Values estimated by a neural network (not first-principles results).

- V2Co9Zn (P4/mmm): ML-DFT-r2SCAN Im ε_inter at ħω = 0.75 eV 57
- PdZrBi (P4/nmm): ML-DFT-r2SCAN Re(ε) at 633 nm 4.4